Surrogate-model predictions

Crystal  Symmetry  System  Theory  Result
zinc-blende ZnSe  -  Ta_int^+5  surrogate r2SCAN  rate-limiting migration barrier 1.93 eV
fluorite CaF2  -  Cu_Ca-V_Ca pair with charge -2  ML-estimated r2SCAN  energy barrier for diffusion (excluding formation) 1.86 eV
Ir  Fm-3m  Re on Ir moving with a neighbouring V_Ir, fcc  ML-estimated r2SCAN  hopping barrier for long-range diffusion 2.57 eV
ZrO2  -  C_O–V_O pair in charge state +2, monoclinic  surrogate r2SCAN  migration barrier 2.23 eV
AlN  P63mc  Lu_Al-V_Al pair [-3], wurtzite  ML-predicted r2SCAN  migration enthalpy 2.87 eV
Si2N2O  Cmc21  molybdenum migration by the interstitial mechanism, orthorhombic, charge +1  ML-predicted HSE06  kinetic barrier to long-range diffusion 0.54 eV
SiC  F-43m  Hf_Si bound to a nearest-neighbour Si vacancy, q = 0, 3C  ML-HSE06  energy barrier for diffusion (excluding formation) 5.71 eV
BN  P63/mmc  -1 state of diffusing Cu interstitials, hexagonal  ML-r2SCAN  energy barrier for diffusion (excluding formation) 0.17 eV
TiO2  -  Zn(i) in charge state +3, anatase  ML-r2SCAN  rate-limiting migration barrier 1 eV
AlAs  F-43m  0 state of Sn in interstitial configuration, zinc-blende  surrogate HSE06  migration barrier 1.04 eV
GaP  F-43m  migration of interstitial Si, zinc-blende, charge +4  estimated HSE06  migration barrier 1.73 eV
bulk 2H-WS2  -  diffusing Mo interstitials, q = +2  ML-r2SCAN  migration barrier 1.2 eV
SnO  P4/nmm  Ta interstitial with charge +2, tetragonal  estimated r2SCAN  migration enthalpy 1.22 eV
Al2O3  R-3c  migration of interstitial Au, corundum, charge +3  surrogate HSE06  long-range migration barrier 3.04 eV
Si  Fd-3m  mobile interstitial Cr carrying total charge +1, diamond-cubic  ML-r2SCAN  activation energy for migration 0.8 eV
BeO  P63mc  Se_O bound to a nearest-neighbour O vacancy carrying total charge 0, wurtzite  ML-predicted r2SCAN  migration energy 5.13 eV
LaAlO3  R-3c  In interstitial with charge +3, rhombohedral  surrogate r2SCAN  migration barrier 1.22 eV
HfZrO4  -  diffusing I interstitials in the +3 charge state, ordered ferroelectric  surrogate HSE06  activation energy for migration 1.84 eV
Nb  Im-3m  interstitially diffusing N, bcc  estimated r2SCAN  rate-limiting migration barrier 1.27 eV
GeO2  -  +2 state of C in interstitial configuration, rutile  surrogate r2SCAN  energy barrier for diffusion (excluding formation) 1.31 eV
NiSi2  Fm-3m  zinc hopping via vacancies, fluorite-type, on Si's site, paired with a vacancy of Si  ML-predicted r2SCAN  migration barrier 1.76 eV
Cu2O  Pn-3m  Ca_i [+2], cuprite  ML-estimated r2SCAN  migration barrier 0.55 eV
HfO2  -  interstitial Re atom [0], polar orthorhombic  ML-predicted r2SCAN  migration energy 2.06 eV
YOF  R-3m  +4 state of interstitial Sn atoms, rhombohedral  ML-HSE06  migration energy 2.58 eV
rock-salt MgO  -  +3 state of interstitial N  ML-predicted HSE06  rate-limiting migration barrier 1.44 eV
hafnon, HfSiO4  -  Ni atom at an interstitial site with charge +1  ML-estimated r2SCAN  migration enthalpy 0.45 eV
LiTaO3  R3c  Sb migration by the interstitial mechanism, rhombohedral, charge +3  ML-predicted r2SCAN  long-range migration barrier 1.97 eV
rock-salt TiC  -  Ru on C moving with a neighbouring V_C  ML-r2SCAN  activation energy for migration 4.61 eV
CdTe  -  interstitial Ge atom [0], zinc-blende  ML-HSE06  long-range migration barrier 0.57 eV
zinc-blende GaAs  -  vacancy-assisted C on As sites (with V_As) in the +2 charge state  estimated r2SCAN  migration barrier 2.18 eV
Ge  -  K_int, q = +1, diamond-cubic  estimated r2SCAN  migration energy 1.32 eV
hexagonal La2O3  -  P(i) in the +1 charge state  estimated r2SCAN  activation energy for migration 1.33 eV